{"compound": "rhombohedral Mg4PbN4", "space_group": "No. 155", "method": "ML-r2SCAN shifted to the HSE06 gap", "birefringence at 589 nm": 0.27}
{"compound": "orthorhombic Th8Mn7FeGe7B", "space_group": "No. 62", "method": "ML-r2SCAN meta-GGA", "cohesion energy [eV per atom]": 5.17}
{"compound": "hexagonal Hf2Se3S", "space_group": "No. 187", "system": "neutral vacant Hf site (Va_Hf), Hf-rich", "method": "ML-r2SCAN+rVV10", "E_f (unrelaxed) [eV]": 8.2}
{"compound": "orthorhombic BaLaAgTeSe2", "space_group": "No. 63", "method": "ML-r2SCAN and r2SCAN+rVV10", "ε_ion": 7.5}
{"compound": "orthorhombic GaGeTe3", "space_group": "No. 36", "method": "ML-r2SCAN+rVV10", "A^U": 3.6}
{"compound": "triclinic Na2PuH2I3O", "space_group": "No. 2", "method": "ML-r2SCAN+U shifted to the HSE06 gap", "birefringence at 589 nm": 0.057}
{"compound": "Nb20PdPt3", "space_group": "Cmmm", "method": "ML-r2SCAN meta-GGA", "σ_abs/V for a small spherical nanoparticle in water at λ = 400–700 nm [μm²/μm³]": 11.4}
{"compound": "tetragonal KCrSb", "space_group": "No. 129", "method": "ML-r2SCAN+rVV10", "DOS(E_F) [per eV per atom]": 0.431}
{"compound": "tetragonal La2Cu4PdGe3", "space_group": "No. 115", "method": "ML-r2SCAN meta-GGA", "lowest plasmon energy ħω_pl [eV]": 13.7}
{"compound": "trigonal CdBeSe2", "space_group": "No. 156", "system": "neutral vacant Cd site (Va_Cd), Cd-rich", "method": "ML-r2SCAN meta-GGA", "change in net magnetisation [Bohr magnetons]": 0.00}
{"compound": "cubic GeSi15F64", "space_group": "No. 215", "system": "at 300 K", "method": "ML-r2SCAN meta-GGA", "isochoric heat capacity per unit volume [MJ/(m³ K)]": 1.99}
{"compound": "Sc3SbO3", "space_group": "C2/m", "method": "ML-r2SCAN shifted to the HSE06 gap", "birefringence at 589 nm": 0.85}
{"compound": "triclinic MgZnSeO", "space_group": "No. 2", "method": "ML-r2SCAN with spin–orbit coupling", "energy separation of the spin-split valence bands [meV]": 0.00}
{"compound": "tetragonal Pu2Zn9Ga14Ag6Pt3", "space_group": "No. 115", "method": "ML-r2SCAN meta-GGA", "percentage of solar radiation absorbed by an opaque slab [%]": 30.2}
{"compound": "Pt3Au5", "space_group": "Cmmm", "method": "ML-r2SCAN meta-GGA", "resistivity–mean free path product along the worst axis [×10⁻¹⁶ Ω m²]": 10.7}
{"compound": "MgGaAlSe4", "space_group": "P4/nbm", "system": "at 300 K", "method": "ML-r2SCAN+rVV10", "lattice thermal conductivity [W/(m·K)]": 5.8}